Surrogate-model predictions

When a Nb–O defect pair (Nb(Si)–O(i)) in beta-Si3N4 is calculated with ML-predicted HSE06 hybrid DFT, the binding energy (positive if they attract) (Nb_Si(-1) + O_i(-2) → Nb_Si–O_i(-3)) is 0.11 eV. We ran ML-predicted HSE06 hybrid DFT on a C–N defect pair (CP–NP) in gallium phosphide (GaP) and found that its binding energy (positive if they attract) (Fermi level at the conduction band's bottom) is -0.04 eV. When a Si–Sn defect pair (SiAl–SnAl) in corundum (Al2O3) is calculated with estimated HSE06 hybrid DFT, the binding energy (positive if they attract) (Si_Al(-3) + Sn_Al(-1) → Si_Al–Sn_Al(-4)) is 0.44 eV. We ran estimated HSE06 hybrid DFT on a Cl–Pd defect pair (ClC–PdC) in 4H-SiC (space group P6_3mc, No. 186) (remark: shallow levels aren't counted) and found that its transition level above valence band (+3/+2) is 1.01 eV.